{"formula": "HfSiS contact to 1L MoSSe (S side down)", "xc": "ML-r²SCAN+rVV10 with HSE06 band edges", "remark": "this method failed a lab check", "φBn [eV]": 0.5}
{"formula": "monolayer PtS2 on CoSi2(111)", "xc": "ML-r²SCAN+rVV10 with HSE06 band edges", "remark": "this method failed a lab check", "φBn [eV]": 1.0}
{"formula": "Mo(100) contact to 1L InSe", "xc": "ML-r²SCAN+rVV10 with HSE06 band edges", "remark": "this method failed a lab check", "φBn [eV]": 1.1}
{"formula": "Cd(101̄0) contact to 1L Bi₂Se₃", "xc": "ML-r²SCAN+rVV10 with HSE06 band edges", "remark": "this method failed a lab check", "φBn [eV]": -0.8}
{"formula": "Rh(100) contact to 1L Sb₂Te₃", "xc": "ML-r²SCAN+rVV10 with HSE06 band edges", "remark": "this method failed a lab check", "φBn [eV]": -0.1}
{"formula": "TaN(110) contact to 1L WSe₂", "xc": "ML-r²SCAN+rVV10 with HSE06 band edges", "remark": "this method failed a lab check", "φBn [eV]": 0.5}
{"formula": "monolayer MoSSe (Se side down) on Ru(0001)", "xc": "ML-r²SCAN+rVV10 with HSE06 band edges", "remark": "this method failed a lab check", "φBn [eV]": 0.9}
{"formula": "Ir(100) contact to 1L ZrS₂", "xc": "ML-r²SCAN+rVV10 with HSE06 band edges", "remark": "this method failed a lab check", "φBn [eV]": 0.7}
{"formula": "V(110) contact to 1L MoS₂", "xc": "ML-r²SCAN+rVV10 with HSE06 band edges", "remark": "this method failed a lab check", "φBn [eV]": 0.9}
{"formula": "Pd(111) contact to 1L SnS", "xc": "ML-r²SCAN+rVV10 with HSE06 band edges", "remark": "this method failed a lab check", "φBn [eV]": 0.9}
{"formula": "monolayer GeSe on Ir(100)", "xc": "ML-r²SCAN+rVV10 with HSE06 band edges", "remark": "this method failed a lab check", "φBn [eV]": 0.7}
{"formula": "Au(110) contact to 1L Bi₂Se₃", "xc": "ML-r²SCAN+rVV10 with HSE06 band edges", "remark": "this method failed a lab check", "φBn [eV]": -0.8}
{"formula": "Nb(110) contact to 1L SnS", "xc": "ML-r²SCAN+rVV10 with HSE06 band edges", "remark": "this method failed a lab check", "φBn [eV]": 0.9}
{"formula": "Sc(101̄0) contact to 1L PtSe₂", "xc": "ML-r²SCAN+rVV10 with HSE06 band edges", "remark": "this method failed a lab check", "φBn [eV]": 1.6}
{"formula": "monolayer SnO on Ti3C2Cl2", "xc": "ML-r²SCAN+rVV10 with HSE06 band edges", "remark": "this method failed a lab check", "φBn [eV]": 2.5}
{"formula": "monolayer InSe on graphite", "xc": "ML-r²SCAN+rVV10 with HSE06 band edges", "remark": "this method failed a lab check", "φBn [eV]": 0.4}
{"formula": "Sc(0001) contact to 1L SnSe", "xc": "ML-r²SCAN+rVV10 with HSE06 band edges", "remark": "this method failed a lab check", "φBn [eV]": 0.7}
{"formula": "monolayer GaS on ZrC(100)", "xc": "ML-r²SCAN+rVV10 with HSE06 band edges", "remark": "this method failed a lab check", "φBn [eV]": 0.4}
{"formula": "monolayer PtTe2 on Sn(101)", "xc": "ML-r²SCAN+rVV10 with HSE06 band edges", "remark": "this method failed a lab check", "φBn [eV]": 0.7}
{"formula": "Pb(110) contact to 1L MoSi₂N₄", "xc": "ML-r²SCAN+rVV10 with HSE06 band edges", "remark": "this method failed a lab check", "φBn [eV]": 0.1}
{"formula": "Ta(110) contact to 1L MoS₂", "xc": "ML-r²SCAN+rVV10 with HSE06 band edges", "remark": "this method failed a lab check", "φBn [eV]": 0.9}
{"formula": "AuAl₂(111) contact to 1L PtS₂", "xc": "ML-r²SCAN+rVV10 with HSE06 band edges", "remark": "this method failed a lab check", "φBn [eV]": 1.0}
{"formula": "Nb(110) contact to 1L SnO", "xc": "ML-r²SCAN+rVV10 with HSE06 band edges", "remark": "this method failed a lab check", "φBn [eV]": 1.6}
{"formula": "Ir(111) contact to 1L BiOBr", "xc": "ML-r²SCAN+rVV10 with HSE06 band edges", "remark": "this method failed a lab check", "φBn [eV]": 0.0}
{"formula": "PdTe₂ contact to 1L MoSi₂N₄", "xc": "ML-r²SCAN+rVV10 with HSE06 band edges", "remark": "this method failed a lab check", "φBn [eV]": 1.1}
{"formula": "monolayer GaSe on TiC(100)", "xc": "ML-r²SCAN+rVV10 with HSE06 band edges", "remark": "this method failed a lab check", "φBn [eV]": 1.0}
{"formula": "CoSi₂(110) contact to 1L MoSSe (S side down)", "xc": "ML-r²SCAN+rVV10 with HSE06 band edges", "remark": "this method failed a lab check", "φBn [eV]": 0.5}
{"formula": "Cr(100) contact to 1L WSe₂", "xc": "ML-r²SCAN+rVV10 with HSE06 band edges", "remark": "this method failed a lab check", "φBn [eV]": 0.7}
{"formula": "TaSe₂ contact to 1L SnS₂", "xc": "ML-r²SCAN+rVV10 with HSE06 band edges", "remark": "this method failed a lab check", "φBn [eV]": 0.7}
{"formula": "Zn(0001) contact to 1L ZrSe₂", "xc": "ML-r²SCAN+rVV10 with HSE06 band edges", "remark": "this method failed a lab check", "φBn [eV]": 0.2}
{"formula": "Mg(101̄0) contact to 1L HfS₂", "xc": "ML-r²SCAN+rVV10 with HSE06 band edges", "remark": "this method failed a lab check", "φBn [eV]": 0.2}
{"formula": "monolayer SnS2 on Rh(100)", "xc": "ML-r²SCAN+rVV10 with HSE06 band edges", "remark": "this method failed a lab check", "φBn [eV]": 0.7}